| formula | symmetry | functional | phonon-limited resistivity at 300 K [μΩ cm] |
|---|---|---|---|
| monoclinic Rh₉Ir₃Se₂O₆ | P2/m | ML-PBEsol with spin–orbit coupling | 28.0 |
| hexagonal Pd₅Ca | P6/mmm | ML-DFT (PBEsol) | 19.8 |
| rhombohedral IrFe₃Si₄ | R3 | ML-DFT (r2SCAN) | 87 |
| orthorhombic Al₄CoHf | Pmma | ML-DFT (PBEsol) | 37.1 |
| orthorhombic InY₁₄La | Amm2 | ML-DFT (r2SCAN) | 179 |
| Gd10In5Ge2Pd3 | P-43m | ML-DFT (r2SCAN) | 136 |
| cubic Ru₅Cu₂₁MgGd₇ | Fm3̄m | ML-DFT (PBEsol) | 49 |
| trigonal PtMo₃Ta₉Hf₃ | P3̄1m | ML-DFT (r2SCAN) | 50 |
| hexagonal ordered ThSi₀.₂₅Sn₀.₇₅ | P6₃/mmc | ML-DFT (PBEsol) | 58 |
| monoclinic NpPd₂K₂Se₄ | C2/m | ML-PBEsol with spin–orbit coupling | 140 |
| Mn3Cu14Ni3 | Im-3m | ML-DFT (r2SCAN) | 6.9 |
| monoclinic Zr₂Sc₂C₃ | C2/m | ML-DFT (r2SCAN) | 30.2 |
| Ta5N3 | C2/c | ML-DFT (r2SCAN) | 51 |
| Ca2CoCuN | P4/mmm | ML-DFT (r2SCAN) | 15.6 |
| tetragonal AgSc₄NTe₂ | I4/mmm | ML-DFT (r2SCAN) | 67 |
| BiTa3S6 | P63/mcm | ML-DFT (r2SCAN) | 67 |
| orthorhombic Sc₃Se₄ | Cmmm | ML-DFT (PBEsol) | 24.2 |
| Sr2Nb2O5 | I4/mmm | ML-DFT (r2SCAN) | 30.8 |
| monoclinic Ru₂La₃Si₄ | C2/m | ML-DFT (r2SCAN) | 82 |
| TeTa3As4 | Pm-3m | ML-DFT (r2SCAN) | 48 |
| Co20Ga3B6 | Fm-3m | ML-DFT (PBEsol) | 66 |
| tetragonal Fe₈Mn₄B₃ | P4₂/m | ML-DFT (r2SCAN) | 69 |
| TaCoAl | Cmme | ML-DFT (r2SCAN) | 43.2 |
| monoclinic Ni₇Au₂ | C2/m | ML-DFT (r2SCAN) | 4.9 |